Estimated by a model fitted to DFT

Compound; Method; Remark; Separation work [J/m²]
LiZn (111) deposited on rhombohedral Ga2O3 (01-12); ML-r²SCAN+rVV10; this method failed a lab check: work of separation; 1.74
ThSe2 (100) deposited on HfSiO4 (110); ML-r²SCAN+rVV10; -; 0.8
VH2 (110) deposited on Sn (100); ML-r²SCAN+rVV10; -; 1.5
Pt3Ge (211) deposited on hexagonal NbN (10-10); ML-r²SCAN+rVV10; -; 2